## I4/mmm Bi2O2Se(101) on P2/c ScTaO4(010)
ML-r²SCAN+rVV10 results
remark: this method failed a lab check
W_sep: 0.57 J/m^2

## magnesium in aluminum at 900 K
ML-r2SCAN results
grain-boundary segregation free energy ΔG_seg: -0.31 eV

## InAs/GaAsSb (43.75% Sb) heterojunction on a (110) GaAs substrate
ML-HSE06+SOC results
remark: this method failed a lab check
conduction band discontinuity ΔEc (positive if higher in GaAs0.5625Sb0.4375): 0.69 eV

## amorphous La46C21Y17Ta16 oxide
ML-r²SCAN with HSE06's shift results
remark: a learned potential made the glass; this method failed a lab check
estimated Tauc optical gap: 5.21 eV

## ScMg2BTe (P1)
ML-HSE06 results
estimated band-gap energy: 0.00 eV

## amorphous Zr0.52Ta0.38Y0.1O2.14
ML-r²SCAN+rVV10 results
remark: a learned potential made the glass
energy of formation ΔEf: -3.44 eV atom⁻¹

## RbMg5H11 (Ima2)
ML-r²SCAN+rVV10 results
B0: 35.9 GPa

## RbTbSe2 (R-3m), (10-11) surface, from the bulk band edges
ML-r²SCAN+rVV10 results
remark: 4f levels left out
IP: 4.39 eV

## LaIn4SbS8 (P1)
ML-r²SCAN+rVV10 results
average electron effective mass: 0.60 mₑ

## amorphous Sb31Ge4Te65
an ML model of a learned potential results
density: 6.00 g cm⁻³

## amorphous As31Si69
ML-HSE06 results
remark: a learned potential made the glass
estimated electronic band gap ignoring tail states: 2.01 eV

## Hf3Ru2Sr (P4/mmm)
ML-r2SCAN results
estimated band-gap energy: 0.00 eV